{"compound": "AlGeAsO₆", "space_group": "Pmn2₁, No. 31", "method": "ML-DFT-r2SCAN", "vibrational free energy (100 K) [meV/atom]": 88.0}